Estimates, from a fitted model

For each compound: ML-estimated band gap [electronvolts]; ML-estimated atomic volume [Å³ per atom]; ML-estimated Debye temperature [K]
F4Na3Y: 2.94, 14.05, 405
AlZnO2: 4.11, 10.77, 566
ZnAsS: 1.61, 20.8, 283
Zn0.76Mg0.24O: 3.79, 11.98, 458
Li0.29Ag0.71AlSe2: 2.75, 23.7, 224
InBiTeO6: 3.23, 13.67, 362
Ba3Ta2Se8.73O0.27: 1.51, 28.0, 165
Ir0.3Rh0.7AuS2: 1.27, 18.53, 231
CeSb2BiO8: 2.76, 13.47, 390
BiP2RbS6: 2.32, 24.9, 196
K0.12Tl2.88SbS4 [#1]: 1.83, 28.0, 126
Nd3Nb4Zn3Sb3O13: 1.14, 15.42, 322
Rb2ZrBr6: 3.41, 34.1, 136
AlEuSeBr4: 2.50, 31.5, 143
KSm2Ag3Te5: 1.17, 30.3, 170
Ga3Te1.4Se1.6: 1.70, 26.8, 193